According to ML-r2SCAN+rVV10 shifted to the HSE06 gap, C6H18PbN4O12S2 [P-1] has a V-number of 42.0.